Surrogate-model predictions

crystal, space group, system, method, result
wurtzite GaN, -, Al on Ga's site next to Sb on Ga's site, estimated HSE06, binding energy (positive if they attract) (Al_Ga(0) + Sb_Ga(+2) → Al_Ga–Sb_Ga(+2)) -0.02 eV
θ-Al2O3, C2/m, interstitial Mn next to interstitial Ni, surrogate HSE06, energy gain upon Mn_i(-1) + Ni_i(0) → Mn_i–Ni_i(-1) 0.71 eV
rock-salt MgO, -, F_O-Mn_i pair, estimated HSE06, binding energy (positive if they attract) (F_O(+1) + Mn_i(+3) → F_O–Mn_i(+4)) -1.29 eV
β-Si3N4, -, Br_N-Mn_i complex, estimated HSE06, binding energy (positive if they attract) (Br_N(+2) + Mn_i(+1) → Br_N–Mn_i(+3)) -1.2 eV
beta-Ga2O3, C2/m, substitutional molybdenum on the gallium sublattice paired with substitutional zinc on the gallium sublattice, ML-estimated HSE06, defect-pair binding energy for Mo_Ga(0) + Zn_Ga(-1) → Mo_Ga–Zn_Ga(-1) 0.05 eV
zinc-blende InP, -, first-neighbour pair formed by B on the In sublattice and Na on the In sublattice, estimated HSE06, binding energy (positive if they attract) (B_In(0) + Na_In(-1) → B_In–Na_In(-1)) 0.37 eV
rutile SnO2, P42/mnm, Ti substituting for Sn in the first coordination shell of Na substituting for Sn, ML-estimated HSE06, binding energy of the -2 complex 0.78 eV
zinc-blende SiGe, -, "P occupying one Ge site and Cu on the Si sublattice on neighbouring sites, an ordered alloy", ML-predicted HSE06, binding energy (positive if they attract) (Cu_Si(-2) + P_Ge(+1) → Cu_Si–P_Ge(-1)) 1.2 eV
wurtzite AlN, P63mc, Al monovacancy and the Ta_Al substitutional defect on neighbouring sites, estimated HSE06, binding energy (positive if they attract) (Ta_Al(+1) + v_Al(-3) → Ta_Al–v_Al(-2)) 2.17 eV
polar orthorhombic HfO2, -, S at a site normally held by O and a single La atom replacing Hf on neighbouring sites, surrogate HSE06, fixed-charge binding energy for La_Hf(-1) + S_O(+4) → La_Hf–S_O(+3) 1.21 eV
4H-SiC, -, single Fe interstitial and one Al atom in place of a host C atom on neighbouring sites, surrogate HSE06, charge-neutral pair binding energy 1.87 eV
C (carbon), Fd-3m, vanadium substitutional neighboring a vanadium substitutional, ML-predicted hybrid DFT (HSE06), binding energy (positive if they attract) (vanadium_C(0) + vanadium_C(+1) → vanadium_C–vanadium_C(+1)) 1.23 eV
diamond cubic Si, Fd-3m, nearest-neighbor pair of a Te atom occupying a Si site and substitutional Ca on the Si sublattice, estimated HSE06, binding energy with the Fermi level at the valence band's top 1.12 eV
C-type Y2O3, -, Al_Y-C_i complex, ML-HSE06, E_B (neutral) 1.19 eV
monoclinic ZrO2, P21/c, Cu_i defect and an empty Zr lattice site on neighbouring sites, estimated HSE06, charge-conserving binding energy for v_Zr(-4) + Cu_i(+1) → v_Zr–Cu_i(-3) 2.79 eV
HfZrO4, Pc, "Cd_Zr-V_Hf pair, an ordered alloy", estimated HSE06, binding energy with pair and constituents neutral 1.26 eV
rutile TiO2, -, K on the Ti sublattice paired with one C atom in an interstitial position at nearest-neighbour distance, ML-estimated HSE06, neutral binding energy 4.88 eV
α-quartz SiO2, -, nearest-neighbour pair of Sn substituting for Si and a single Zn atom replacing Si, ML-predicted HSE06, binding energy of the -1 complex 0.27 eV
germanium-I, -, substitutional Al dopant paired with a vanadium interstitial defect, ML-HSE06 hybrid DFT, E_bind (energy cost of separating the pair) for Al_Ge⁻ + vanadium_i⁺ ⇌ (Al_Ge-vanadium_i)⁰ 0.6 eV
wurtzite BeO, -, Nb on Be's site next to P on O's site, ML-HSE06, binding energy of the pair in charge state -2 0.78 eV
BN, F-43m, Ag_B-V_B complex, ML-estimated HSE06, complex binding energy for total charge 0 2.94 eV
"crystalline InGaZnO4, with Ga and Zn ordered in rows", -, complex of W at a site normally held by Zn and Be occupying one Zn site at nearest-neighbour separation, ML-HSE06, "complex binding energy, Be_Zn(0) + W_Zn(+2) → Be_Zn–W_Zn(+2) 0.18 eV"
tungstenite (WS2), P63/mmc, Cl on S's site next to a vacancy of W, ML-estimated HSE06, binding energy (positive if they attract) (Fermi level at mid-gap) 2.23 eV
2H-WSe2, -, nearest-neighbour pair of a single Fe atom replacing W and Ag at a site normally held by W, estimated HSE06, Fermi-level-dependent binding energy at mid-gap 0.31 eV